Calculated results with some random noise added

At the approximate HSE06 level, tantalum diffusing interstitially in θ-aluminium oxide (2+ charge state, unpaired electrons: 1) shows a migration energy barrier along the [0 0 1] direction of 2.11 eV.
According to approximate HSE06, Ba on Hf's site next to Lu on Hf's site in monoclinic HfO2 (P21/c) (remark: the host may rearrange around Ba_Hf–Lu_Hf(0); the host may rearrange around Ba_Hf(0)) has a complex binding energy (energy released on pairing) for neutral defects of 0.59 eV.
At the approximate HSE06 level, the P_Si–F_i pair in α-quartz silicon(IV) oxide (P3_221) (remark: the host may rearrange around P_Si–F_i(-2); F_i can rearrange into a lower defect) shows a complex binding energy (energy released on pairing) for n-type limit, EF = Ec of 0.07 eV.
At the approximate r²SCAN level, migration of the Te_As–V_As pair in ordered zinc-blende GaInAs2 (2+ charge state) (remark: The guest and the vacancy have formal charges of one sign, so they may repel, and be kept together only by the definition; In r2SCAN, at the highest saddle, a mostly filled level lies 0.22 eV above the host's conduction edge, so with that method's gap the defect may not hold this charge there) shows a barrier to migration along the (0 0 1) plane of 2.56 eV.
According to approximate HSE06, the Ga_Hf–Mg_Hf pair in hafnium zirconate (Pc) (an ordered alloy) (remark: the host may rearrange around Ga_Hf–Mg_Hf(-1); the host may rearrange around Mg_Hf(0)) has a complex binding energy (energy released on pairing) for Ga_Hf^-1 + Mg_Hf^0 → (Ga_Hf-Mg_Hf)^-1 of 0.75 eV.
At the approximate HSE06 level, Cl migration by the interstitial mechanism in Y3Al5O12 (Ia-3d) (garnet, charge +1) shows an energy barrier for three-dimensional migration of 1.2 eV.
At the approximate HSE06 level, the Li_Ga–Ti_Ga pair in monoclinic gallia shows a complex binding energy (energy released on pairing) for Li_Ga^+1 + Ti_Ga^+1 → (Li_Ga-Ti_Ga)^+2 of 0.03 eV.
At the approximate HSE06 level, migration of the O_N–V_N pair in hexagonal boron nitride (2+ charge state) (remark: The guest and the vacancy have formal charges of one sign, so they may repel, and be kept together only by the definition; At the highest saddle the closed shell isn't the lowest electronic state) shows a barrier to migration along the (0 0 1) plane of 6.24 eV.
According to approximate HSE06, the V_Be–H_i pair in wurtzite beryllium monoxide has an E_CBM - E(+1/0) of 8.95 eV.
At the approximate HSE06 level, hydrogen diffusing interstitially in ordered zinc-blende SiGe (1+ charge state) shows an energy barrier for three-dimensional migration of 0.34 eV.
According to approximate HSE06, the Si_Ga–V_In pair in indium gallium zinc oxide (P2/m) (an ordered alloy) (remark: Si_Ga–v_In can rearrange into a lower defect) has a complex binding energy (energy released on pairing) for Si_Ga^+1 + V_In^-3 → (Si_Ga-V_In)^-2 of 1.08 eV.
According to approximate HSE06, Na migration by the interstitial mechanism in SrTiO3 (I4/mcm) (tetragonal, charge +1) has an energy barrier for three-dimensional migration of 0.72 eV.